Machine-learning estimates, not calculations

{"compound": "film of BaGeO3 (001) on BaZnO2 (10-10)", "method": "ML-estimated r²SCAN+rVV10", "work of separation [J m⁻²]": 1.16}
{"compound": "film of Y5Ge3 (10-10) on YBO3 (100)", "method": "ML-estimated r²SCAN+rVV10", "remark": "this method failed a lab check: work of separation", "work of separation [J m⁻²]": 1.95}
{"compound": "film of AuSn (10-10) on WC (10-10)", "method": "ML-estimated r²SCAN+rVV10", "work of separation [J m⁻²]": 1.67}
{"compound": "film of Bi2Ir2O7 (111) on Li (110)", "method": "ML-estimated r²SCAN+rVV10", "work of separation [J m⁻²]": 3.26}
{"compound": "film of Tl (0001) on TiB (101)", "method": "ML-estimated r²SCAN+rVV10", "work of separation [J m⁻²]": 2.24}
{"compound": "P63/mmc NiSb(10-10) on R-3 CaPtF6(01-12)", "method": "ML-estimated r²SCAN+rVV10", "remark": "this method failed a lab check: work of separation", "work of separation [J m⁻²]": 0.49}
{"compound": "film of ScPt (110) on Ti5Si4 (101)", "method": "ML-estimated r²SCAN+rVV10", "work of separation [J m⁻²]": 2.97}
{"compound": "film of HfTe3 (001) on TaTe4 (100)", "method": "ML-estimated r²SCAN+rVV10", "work of separation [J m⁻²]": 0.26}
{"compound": "Pnma Co2Si(001) on Pm-3m NiAl(110)", "method": "ML-estimated r²SCAN+rVV10", "work of separation [J m⁻²]": 3.38}
{"compound": "film of PdCoO2 (0001) on CuAu3 (100)", "method": "ML-estimated r²SCAN+rVV10", "work of separation [J m⁻²]": 3.86}
{"compound": "film of Th (111) on Nb3Ge (111)", "method": "ML-estimated r²SCAN+rVV10", "work of separation [J m⁻²]": 3.03}
{"compound": "Pa-3 PdAs2(100) on P63/mmc Tm(10-11)", "method": "ML-estimated r²SCAN+rVV10", "work of separation [J m⁻²]": 3.35}
{"compound": "film of WSi2 (110) on ZrSi (010)", "method": "ML-estimated r²SCAN+rVV10", "work of separation [J m⁻²]": 3.35}
{"compound": "film of Tm (10-11) on LiRhO2 (0001)", "method": "ML-estimated r²SCAN+rVV10", "remark": "this method failed a lab check: work of separation", "work of separation [J m⁻²]": 2.71}
{"compound": "film of CoSi (100) on MgCu2 (100)", "method": "ML-estimated r²SCAN+rVV10", "work of separation [J m⁻²]": 2.72}
{"compound": "Fm-3m YSe(100) on Fm-3m KBr(100)", "method": "ML-estimated r²SCAN+rVV10", "remark": "this method failed a lab check: work of separation", "work of separation [J m⁻²]": 0.27}